Calculated results with some random noise added

approximate DFT-r2SCAN predicts that diffusion of the Cl<sub>O</sub>-v<sub>O</sub> complex in tetragonal SnO (P4/nmm) (tetragonal, 1+ charge state) has a migration barrier (within the (0 0 1) plane) of 1.34 eV.

approximate DFT-r2SCAN predicts that interstitial Fe (Fe<sub>i</sub>) diffusion in rhombohedral YOF (R-3m) (rhombohedral, 1+ charge state, unpaired electrons: 3) has a migration barrier (within the (0 0 1) plane) of 2.28 eV.